a-Te0.67Sb0.16S0.12Ga0.05; ML-r2SCAN+D3 (remark: a learned potential made the glass); predicted E_g excluding tail states: 0.93 eV